Machine-learning estimates, not calculations

compound, symmetry, system, theory, result
ZrSiO4, I41/amd, Ga on Si's site next to Na on Si's site, surrogate HSE06, "pairing energy (Ga(Si) (q = -1) + Na(Si) (q = -1) -> (Ga(Si)–Na(Si)) (q = -2), energy released on pairing) 0.04 eV"
alpha-quartz GeO2, P3121, "Ba on Ge's site next to interstitial vanadium (V, which isn't a vacancy)", ML-HSE06, "pairing energy (Ba(Ge) (q = 0) + vanadium(i) (q = +2) -> (Ba(Ge)–vanadium(i)) (q = +2), energy released on pairing) 1.41 eV"